Surrogate-model predictions

Task: estimate the estimated r2SCAN+rVV10 result for Ti₂O(10-10) [P-3m1] with a Tc(10-11) [P6₃/mmc] overlayer.
Answer: W_sep 5.9 J m-2

Q: What does estimated r2SCAN+rVV10 give for Pmmn Cu3Sn(100) on P-3m1 Sb2Te(0001)?
A: The W_sep is 0.93 J m-2.